Within ML-r²SCAN with HSE06 band edges, F on O's site in BaGa4O7 (Pmn21) (remark: further charges may be stable) is found to have a transition level above valence band (+1/0) of 4.3 eV.
F substituting for O in triclinic Ag10Si4O13 (P-1) was studied in ML-HSE (remark: further charges may be stable), where its transition level above valence band (+1/0) equals 1.6 eV.
P vacancy in Ca3ScP3 (Pnma) was studied in ML-r²SCAN with HSE06 band edges (remark: further charges may be stable), where its transition level above valence band (+1/0) equals 1.6 eV.
Zr on Sc's site in ScAl3C3 (P63/mmc) was studied in ML-HSE (remark: further charges may be stable), where its transition level above valence band (+1/0) equals 0.7 eV.
Within ML-DD-RSH-CAM, Ag substituting for Ga in triclinic Ga3YO6 (P-1) (remark: further charges may be stable) is found to have a transition level above valence band (+1/0) of 1.8 eV.
N vacancy in CdGa4N4Se (R3m) was studied in ML-DD-RSH-CAM (remark: further charges may be stable), where its transition level above valence band (+1/0) equals 1.7 eV.
Cl substituting for O in triclinic MgV2O6 (P1) was studied in ML-HSE (remark: further charges may be stable), where its transition level above valence band (+1/0) equals 2.3 eV.
Br substituting for O in monoclinic MgCdO2 (Cm) was studied in ML-r²SCAN with HSE06 band edges (remark: further charges may be stable), where its transition level above valence band (+1/0) equals 2.4 eV.
Within ML-HSE, Nd substituting for Hg in tetragonal Hg2CdZnS4 (I-42m) (remark: further charges may be stable; 4f levels left out) is found to have a transition level above valence band (+1/0) of 1.4 eV.
A Sn-on-Se antisite defect in monoclinic Pt2SnSe6 (C2/m) was studied in ML-r²SCAN+rVV10 with HSE06 band edges (remark: further charges may be stable), where its transition level above valence band (+1/0) equals 0.3 eV.
Cr substituting for Al in tetragonal CuAlS2 (P-4m2) was studied in ML-HSE (remark: further charges may be stable), where its transition level above valence band (+1/0) equals 0.1 eV.
Cl substituting for O in orthorhombic LaInO3 (Pnma) was studied in ML-HSE (remark: further charges may be stable), where its transition level above valence band (+1/0) equals 4.4 eV.
Bi on Se's site in HfSe3 (P21/m) was studied in ML-r²SCAN+rVV10 with HSE06 band edges (remark: further charges may be stable), where its transition level above valence band (+1/0) equals 0.4 eV.
Within ML-DD-RSH-CAM, a Sc-on-Ag antisite defect in rhombohedral AgScS2 (R-3m) (remark: further charges may be stable) is found to have a transition level above valence band (+1/0) of 2.0 eV.
Within ML-r²SCAN with HSE06 band edges, interstitial O in orthorhombic GdY3O6 (Cmce) (remark: further charges may be stable) is found to have a transition level above valence band (+1/0) of 0.7 eV.
A Te-on-Cd antisite defect in rhombohedral Cd4TeSe3 (R3m) was studied in ML-DD-RSH-CAM (remark: further charges may be stable), where its transition level above valence band (+1/0) equals 0.4 eV.
Within ML-r²SCAN+rVV10 with HSE06 band edges, Mg substituting for Ba in trigonal Ba4Cr2Cu3Si3Ag3Te16 (P3) (remark: further charges may be stable) is found to have a transition level above valence band (+1/0) of 0.0 eV.
Within ML-r²SCAN with HSE06 band edges, a Ge-on-Na antisite defect in orthorhombic Na2Ge2O5 (Ima2) (remark: further charges may be stable) is found to have a transition level above valence band (+1/0) of 3.6 eV.
Fe on Cd's site in HgCdS2 (Pmn21) was studied in ML-HSE (remark: further charges may be stable), where its transition level above valence band (+1/0) equals 0.6 eV.
H in an interstitial position in orthorhombic Rb5AgC2O4F9 (Pnma) was studied in ML-r²SCAN with HSE06 band edges (remark: further charges may be stable), where its transition level above valence band (+1/0) equals 1.7 eV.
A Li-on-Cu antisite defect in tetragonal Li3Cu2Al5S10 (I-42d) was studied in ML-HSE (remark: further charges may be stable), where its transition level above valence band (+1/0) equals 0.2 eV.
Sm substituting for Li in monoclinic Li2In2SeS3 (C2) was studied in ML-r²SCAN+rVV10 with HSE06 band edges (remark: further charges may be stable; 4f levels left out), where its transition level above valence band (+1/0) equals 2.5 eV.
Within ML-HSE, Al substituting for Mg in tetragonal MgGa2ZrAs4 (I-42m) (remark: further charges may be stable) is found to have a transition level above valence band (+1/0) of 1.3 eV.
Interstitial Tl in orthorhombic TlAl2As3 (Cmc21) was studied in ML-r²SCAN with HSE06 band edges (remark: further charges may be stable), where its transition level above valence band (+1/0) equals 1.4 eV.
Mg substituting for Cu in tetragonal Cu3PSe4 (I-42m) was studied in ML-HSE (remark: further charges may be stable), where its transition level above valence band (+1/0) equals 0.9 eV.
N substituting for S in tetragonal SrS3 (P-421m) was studied in ML-r²SCAN with HSE06 band edges (remark: further charges may be stable), where its transition level above valence band (+1/0) equals 0.6 eV.
Within ML-r²SCAN+rVV10 with HSE06 band edges, Ce substituting for Cd in orthorhombic FrCdCl3 (Pnma) (remark: further charges may be stable) is found to have a transition level above valence band (+1/0) of 4.1 eV.
Within ML-HSE, Ca substituting for Y in cubic KY3F10 (Fm-3m) (remark: further charges may be stable) is found to have a transition level above valence band (+1/0) of 0.6 eV.
Within ML-DD-RSH-CAM, Se substituting for P in tetragonal Li4SiP8 (I41/a) (remark: further charges may be stable) is found to have a transition level above valence band (+1/0) of 1.7 eV.
Within ML-DD-RSH-CAM, Te on Li's site in LiGaW2O8 (P2/c) (remark: further charges may be stable) is found to have a transition level above valence band (+1/0) of 4.7 eV.
Interstitial Ni in NdAlO3 (I4/mcm) was studied in ML-r²SCAN with HSE06 band edges (remark: further charges may be stable; 4f levels left out), where its transition level above valence band (+1/0) equals 3.8 eV.
O on Ge's site in Sr3GeO (Pnma) was studied in ML-HSE (remark: further charges may be stable), where its transition level above valence band (+1/0) equals 0.3 eV.